Surrogate-model predictions

According to ML-HSE06, Mg substituting for Si beside an As_Si substitution in beta-Si3N4 (remark: shallow levels aren't counted) has a +1/0 charge-state transition energy above the VBM of 0.16 eV. According to ML-estimated HSE06, the first-neighbour pair formed by Ca occupying one Zn site and substitutional Mo on the Zn site in zinc-blende ZnTe (remark: shallow levels aren't counted) has a transition level for +1/0 relative to the VBM of 0.67 eV. According to ML-predicted HSE06, a complex of substitutional Be on the Al sublattice and a V_Al vacancy in alpha-Al2O3 in R-3c (remark: shallow levels aren't counted) has an energy of the +3/+2 transition above the valence band top of 0.02 eV. According to ML-predicted HSE06, F on N's site next to Re on Ga's site in wurtzite GaN (remark: shallow levels aren't counted) has a transition level above valence band (+2/+1) of 1.92 eV. At the ML-HSE06 level, Re on Si's site next to a vacancy of Zr in zircon, ZrSiO4 (remark: shallow levels aren't counted) shows a transition level above valence band (+3/+2) of 0.3 eV. At the ML-estimated HSE06 level, the Mg_B substitutional defect with the Cl_As substitutional defect as its nearest neighbour in c-BAs (remark: shallow levels aren't counted) shows a transition level above valence band (+1/0) of 1.19 eV. At the ML-predicted hybrid DFT (HSE06) level, C on Hf's site next to interstitial vanadium (V, which isn't a vacancy) in HfO2 in Pca21 (remark: shallow levels aren't counted) shows a transition level above valence band (-3/-4) of 5.3 eV. According to estimated HSE06, the Ba_In-Zr_Ga complex in crystalline InGaZnO4, with Ga and Zn ordered in rows (remark: shallow levels aren't counted) has a thermodynamic +2/+1 level above the valence band of 0.23 eV. According to surrogate HSE06, a Te vacancy beside I replacing a Te atom in zinc-blende CdTe in F-43m (remark: shallow levels aren't counted) has a transition level above valence band (+3/+1) of 0.79 eV. According to ML-estimated HSE06, Ga on Ge's site next to O on Ge's site in rutile GeO2 (remark: shallow levels aren't counted) has a transition level above valence band (-1/-3) of 3.68 eV. According to estimated HSE06, B on the Sc sublattice as a nearest neighbour of the Cd-on-Sc substitution in cubic Sc2O3 in Ia-3 (remark: shallow levels aren't counted) has a +2/+1 level, VBM-referenced of 0.49 eV. At the estimated HSE06 level, the nearest-neighbour pair of one Hf atom in place of a host Si atom and substitutional P on the N site in orthorhombic Si2N2O (remark: shallow levels aren't counted) shows a +2/+1 thermodynamic level (from VBM) of 0.78 eV. At the ML-HSE06 level, the Al-on-Zr substitution and As at a site normally held by Zr on neighbouring sites in monoclinic ZrO2 (remark: shallow levels aren't counted) shows a thermodynamic 0/-2 level above the valence band of 3.34 eV. According to ML-HSE06, a nearest-neighbor pair of a C interstitial and O substituting for P in zinc-blende InP (remark: shallow levels aren't counted) has a ε(+2/+1) above the valence band maximum of 0.08 eV. According to ML-estimated HSE06, the Al_Si-Y_Si pair in α-quartz SiO2 (remark: shallow levels aren't counted) has a ε(+1/0) above the valence band maximum of 1.07 eV. At the ML-HSE06 level, copper replacing a silicon atom paired with magnesium at a silicon site in 3C-SiC (remark: shallow levels aren't counted) shows an energy of the -2/-3 transition above the valence band top of 1.63 eV. According to surrogate HSE06, As on O's site next to Cl on O's site in hafnon, HfSiO4 (remark: shallow levels aren't counted) has a thermodynamic +1/0 level above the valence band of 2.77 eV. According to estimated HSE06, Pd on Si's site next to S on Ge's site in zinc-blende SiGe (an ordered alloy) (remark: shallow levels aren't counted) has a E(+1/0) − E_VBM of 0.29 eV. According to ML-predicted HSE06, a Cl atom at an interstitial site paired with a Fe atom at an interstitial site in diamond-cubic Ge (remark: shallow levels aren't counted) has a transition level above valence band (+2/+1) of 0.08 eV. At the estimated HSE06 level, selenium in place of one oxygen atom beside gallium on the aluminum site in rhombohedral LaAlO3 in R-3c (remark: shallow levels aren't counted) shows a location of ε(+5/+4) above the valence band edge of 0.01 eV. At the estimated HSE06 level, the C_i-H_i complex in beta-Ga2O3 in C2/m (remark: shallow levels aren't counted) shows a ε(+3/+2) − E_V of 2.04 eV. According to ML-HSE06, Au on C's site next to O on C's site in C in Fd-3m (remark: shallow levels aren't counted) has a transition level above valence band (-2/-3) of 4.99 eV. According to surrogate HSE06, K on Ga's site next to interstitial Na in zinc-blende GaP (remark: shallow levels aren't counted) has a +1/0 ionization level above the VBM of 0.33 eV. At the ML-HSE06 level, interstitial F as a nearest neighbour of a single O vacancy in cuprite Cu2O (remark: shallow levels aren't counted) shows a transition level above valence band (+1/0) of 0.51 eV.